Estimated by a model fitted to DFT

| Crystal | Space group | Case | Method | Remark | Result |
|---|---|---|---|---|---|
| β-Si3N4 | - | P-N pair (P(Si)–N(Si)) | ML-predicted DFT-HSE06 | - | binding energy of the complex (isolated defects minus complex) for N(Si)³⁻ + P(Si)⁻ -> (N(Si)-P(Si))⁴⁻ 1.16 eV |
| bixbyite In2O3 | Ia-3 | Si-Ga pair (Si(In)–Ga(O)) | ML-predicted DFT-HSE06 | - | binding energy of the complex (isolated defects minus complex) for Fermi level in the middle of the gap 0.61 eV |
| zincblende GaAs | - | H-Mo pair (H(i)–Mo(Ga)) | ML-DFT-HSE06 | shallow levels aren't counted | trap level E_t − E_v (2+/+) 0.12 eV |
| 2H-MoS2 | P63/mmc | N on S's site next to Zn on Mo's site | ML-DFT-HSE06 | - | binding energy of the complex (isolated defects minus complex) for N(S)⁻ + Zn(Mo)²⁻ -> (N(S)-Zn(Mo))³⁻ -0.72 eV |
| rocksalt MgO | - | migration of the Ge(Mg)–V(Mg) pair, neutral | ML-estimated DFT-r2SCAN | - | migration barrier 2.65 eV |
| 4H-SiC | - | migration of the In(C)–V(C) pair, -1 charge state | surrogate DFT-r2SCAN | - | migration barrier 5.23 eV |
| Al2O3 | R-3c | He migration by the interstitial mechanism, corundum, charge +2 | estimated DFT-r2SCAN | - | migration barrier 2.79 eV |
| HfO2 | Pca21 | Ti on Hf's site next to W on Hf's site | ML-DFT-HSE06 | - | binding energy of the complex (isolated defects minus complex) for Ti(Hf)⁰ + W(Hf)⁰ -> (Ti(Hf)-W(Hf))⁰ 0.13 eV |
| wurtzite AlN | P63mc | As on N's site next to Zn on Al's site | surrogate DFT-HSE06 | shallow levels aren't counted | acceptor ionization energy (0/-) 2.29 eV |
| diamond cubic Si | Fd-3m | P on Si's site next to interstitial Cr | ML-estimated DFT-HSE06 | - | binding energy of the complex (isolated defects minus complex) for Fermi level at the valence band maximum -0.44 eV |
| HfZrO4 (hafnium zirconium oxide) | Pc | Cu-Mg pair (Cu(i)–Mg(Hf)), ordered alloy structure | ML-estimated DFT-HSE06 | shallow levels aren't counted | trap depth E_c − E_t (2+/+) 5.09 eV |
| LiTaO3 | R3c | Ge migration by the interstitial mechanism, rhombohedral, charge +4 | ML-predicted DFT-r2SCAN | - | migration barrier 2.51 eV |
| α-quartz GeO2 | P3121 | Ba on Ge's site next to Sc on Ge's site | estimated DFT-HSE06 | shallow levels aren't counted | acceptor ionization energy (0/-) 2.18 eV |
| m-ZrO2 | - | O-Sc pair (O(i)–Sc(Zr)) | ML-estimated DFT-HSE06 | - | binding energy of the complex (isolated defects minus complex) for neutral pair from neutral constituents 0.9 eV |
| ZrSiO4 | I41/amd | La on Si's site next to Ti on Si's site | estimated DFT-HSE06 | - | binding energy of the complex (isolated defects minus complex) for Fermi level at the valence band maximum 0.2 eV |
| wurtzite GaN | P63mc | Ga-Be pair (Ga(i)–Be(Ga)) | ML-estimated DFT-HSE06 | - | binding energy of the complex (isolated defects minus complex) for Be(Ga)⁻ + Ga(i)⁺ -> (Be(Ga)-Ga(i))⁰ 2.3 eV |
| zincblende CdTe | - | migration of the S(Te)–V(Te) pair, +2 charge state | estimated DFT-r2SCAN | - | migration barrier 1.15 eV |
| monoclinic Ga2O3 | - | N-Cl pair (N(i)–Cl(i)) | ML-predicted DFT-HSE06 | shallow levels aren't counted | trap level E_t − E_v (+/0) 2.15 eV |
| InGaZnO4 (indium gallium zinc oxide) | P2/m | Ti-Al pair (Ti(In)–Al(In)), ordered alloy structure | estimated DFT-HSE06 | - | binding energy of the complex (isolated defects minus complex) for neutral pair from neutral constituents 0.02 eV |
| wurtzite ZnO | P63mc | Zn-Zn pair (Zn(i)–Zn(i)) | ML-DFT-HSE06 | - | binding energy of the complex (isolated defects minus complex) for Zn(i)²⁺ + Zn(i)²⁺ + 2 e⁻ -> (Zn(i)-Zn(i))²⁺ -0.53 eV |
| anatase TiO2 | I41/amd | F-Be pair (F(O)–Be(Ti)) | ML-DFT-HSE06 | - | binding energy of the complex (isolated defects minus complex) for Be(Ti)⁺ + F(O)⁺ -> (Be(Ti)-F(O))²⁺ 0.34 eV |
| N2 O1 Si2 | Cmc21 | Co-C pair (Co(i)–C(N)) | ML-estimated DFT-HSE06 | shallow levels aren't counted | donor ionization energy (+/0) 4.27 eV |
| hexagonal La2O3 | - | migration of the Cu interstitial, neutral | estimated DFT-r2SCAN | - | migration barrier 0.66 eV |
| zinc-blende InP | F-43m | Ga on In's site next to Ga on P's site | ML-predicted DFT-HSE06 | - | binding energy of the complex (isolated defects minus complex) for neutral pair from neutral constituents 0.43 eV |